All results below come from a machine-learned surrogate that estimates what the named method would give; none is a calculation or measurement. Some random noise has been added.

For reference, the estimated HSE06 complex binding energy for neutral pair from neutral constituents (isolated defects minus complex) for Na at an interstitial site paired with N at an interstitial site in cubic Y₂O₃ is 3.6 eV.
Here the binding energy Eb (neutral defects, energy released on pairing) for a carbon–gold defect pair (Cᵢ–Au(Si)) in Si is given by estimated HSE06 as about 0.7 eV.
The relaxed adhesion energy (work per area to split the interface, minimized over which surface keeps the impurity) that estimated r2SCAN assigns to Mo(110) on SrO-terminated SrTiO3(001) with Mn at a coverage of 1/3 ML between them (remark: not checked against measurements) is 1.95 J/m^2.
Estimated r2SCAN | the Sb-on-Si substitution placed at the HfGa3 (relaxed from COD 1522705)-on-Si(110) interface (remark: an idealized interface) | bulk-to-interface transfer energy (dopant energy at the best interface site minus that in the semiconductor) | -1.04 eV
Entry for Au at an interstitial site at the interface of Si(100) with an overlayer of Cd (remark: an idealized interface): estimated r2SCAN interface segregation energy (lowest-energy interface site minus semiconductor bulk site) = -2.6 eV.
The estimated HSE06 functional places the binding energy (positive if they attract) (between neutral defects) for Au at the Si position paired with a vanadium interstitial defect in quartz (silicon dioxide) (P3221, #154) at 8.36 eV.
Density functional theory with estimated r2SCAN puts the segregation energy (final minus initial energy as the dopant leaves the semiconductor interior for the best interface site) for an extra N atom between lattice sites in the interfacial region of YCu5/Si(100) (remark: an idealized interface) at about -2.5 eV.
When an overlayer of TiN(001) on MgTiO3(10-14) with B at an areal density of 5.3 nm^-2 at the buried interface (remark: not checked against measurements) is treated with estimated r2SCAN, the relaxed film-substrate work of separation is 0.6 J/m^2.
In this work, the relaxed separation energy per unit area for the Tl(0001)/Pd2Si(0001) stack with Al impurities at 1.4e15 cm⁻² between the layers (remark: not checked against measurements) at the estimated r2SCAN level is 0.9 J/m^2.
Going by estimated HSE06, the association energy (neutral pair from neutral constituents, > 0 is attractive) for Co at a substitutional site next to Pd at an interstitial site in cubic diamond (C) should be about 4.6 eV.
Question: For a vacant site bordered by two As in substitutional positions in Ge after capturing a single C interstitial, what is the interstitial detachment energy (cost of moving the added interstitial far from the cluster, all species neutral) in estimated HSE06? Answer: 2.3 eV.
This section concerns the vacancy–Pt complex (Vac_Si–Pt_Si) in sinoite (Si₂N₂O), whose binding energy (positive if they attract) (between neutral defects) in estimated HSE06 is 5.0 eV.
For a vacancy decorated with one Sn and two Se on adjacent substitutional sites in diamond cubic Si (Fd-3m) (remark: all defects neutral), the estimated HSE06 overall binding energy is 6.2 eV.
In this work, the relaxed work of separation (impurity left on the energetically preferred surface) for the La(001)/GaN(11-20) interface with 1.00 ML of B (remark: this method failed its lab check) at the estimated r2SCAN+rVV10 level is about 2.3 J/m^2.
